formula & symmetry & system & functional & result \\
\hline
Zr6Ti3B8TeSe2 & Amm2 & (122) surface & ML-RPBE & NH adsorption energy using the revised PBE functional of Hammer, Hansen and Nørskov -1.46 eV \\
orthorhombic In$_3$Y$_2$Si & Pmm2, orthorhombic & (001) surface plane & an ML model of the study of adsorption in HSE06 (starting from r2SCAN's structures) & adsorption energy E$_{ads}$ of CO calculated with the HSE06 hybrid functional -0.86 eV \\
orthorhombic GaIrSr$_6$ & Amm2, orthorhombic & (011) surface plane & ML-RPBE & CO adsorption energy using the revised PBE functional of Hammer, Hansen and Nørskov -1.45 eV \\
orthorhombic GaZr$_2$Si$_3$ & Pmma, orthorhombic & (103) surface plane & ML-r2SCAN & energy of fluorine adsorption with the regularized-restored SCAN (r²SCAN) functional -2.11 eV \\